Properties predicted by machine learning for known or invented materials.

Nb<sub>2</sub>NiRuSn<sub>2</sub> (space group No. 122), As incorporated on the Sn sublattice by ML-HSE06 (remark: further charges may be stable) -> (+1/0) charge transition level above the VBM 0.55 eV
Cs4ThMo4O16 (space group C2/c), Nb on Th's site by ML-DD-RSH-CAM (remark: further charges may be stable) -> (+1/0) charge transition level above the VBM 4.63 eV